# Machine-learning estimates for real and hypothetical materials

crystal, space group, case, functional, remark, result
cubic perovskite-structured KTaO3(110) covered by Pb(111), -, -, ML-r2SCAN+rVV10 with HSE06 band edges, -, electron barrier -0.48 eV
AgGeSbS3, P21/c, (111) surface, ML-r2SCAN, -, ionization potential 5.37 eV
monoclinic Ca-Mg-Au compound Ca8Mg2Au, C2/m, -, "ML-r2SCAN, quasi-harmonic to first order", -, mean linear thermal expansion at 300 K by r2SCAN 18.7 10⁻⁶/K
orthorhombic CNaNpO5, Pmn2_1, -, ML-HSE06, without LO-TO splitting, highest zone-center phonon 1562 cm-1